Surrogate-model predictions

According to ML-predicted hybrid DFT (HSE06), Se_O-Hᵢ in polar orthorhombic HfO₂ (space group Pca2₁) has a binding energy Eb (positive if bound) for neutral defects of 0.24 eV.
At the ML-estimated hybrid DFT (HSE06) level, In_Si-Te_C in 4H-SiC shows a binding energy Eb (positive if bound) for In_Si⁻ + Te_C⁰ ⇌ (In_Si–Te_C)⁻ of 0.25 eV.